Learned estimates of DFT results:

According to ML-r2SCAN meta-GGA, Mn solute in W at 700 K has a grain boundary segregation free energy of -0.6 eV.
According to ML-r2SCAN meta-GGA, Tc solute in Cu at 450 K has a grain boundary segregation free energy of -0.3 eV.
According to ML-r2SCAN meta-GGA, Ca-doped hcp-Co at 900 K has a grain boundary segregation free energy of -1.3 eV.
At the ML-r2SCAN meta-GGA level, Pd solute in Al at 550 K shows a grain boundary segregation free energy of -0.4 eV.
At the ML-r2SCAN meta-GGA level, Mg solute in Pt at 400 K shows a grain boundary segregation free energy of 0.0 eV.
According to ML-r2SCAN meta-GGA, Zn solute in Ag at 800 K has a grain boundary segregation free energy of -0.1 eV.
According to ML-r2SCAN meta-GGA, Fe solute in Ti at 500 K has a grain boundary segregation free energy of -0.4 eV.
At the ML-r2SCAN meta-GGA level, Tc solute in Cu at 550 K shows a grain boundary segregation free energy of -0.3 eV.
At the ML-r2SCAN meta-GGA level, Sr solute in Ni at 400 K shows a grain boundary segregation free energy of -2.2 eV.
According to ML-r2SCAN meta-GGA, P in Ti at 500 K has a grain boundary segregation free energy of -0.7 eV.
At the ML-r2SCAN meta-GGA level, Y in Ir at 550 K shows a grain boundary segregation free energy of -1.5 eV.
According to ML-r2SCAN meta-GGA, La solute in Al at 850 K has a grain boundary segregation free energy of -1.8 eV.
At the ML-r2SCAN meta-GGA level, N solute in Ti at 550 K shows a grain boundary segregation free energy of -0.1 eV.
According to ML-r2SCAN meta-GGA, Ta in Al at 750 K has a grain boundary segregation free energy of -0.3 eV.
According to ML-r2SCAN meta-GGA, Sn solute in Cu at 700 K has a grain boundary segregation free energy of -0.6 eV.
According to ML-r2SCAN meta-GGA, Au solute in Al at 700 K has a grain boundary segregation free energy of -0.4 eV.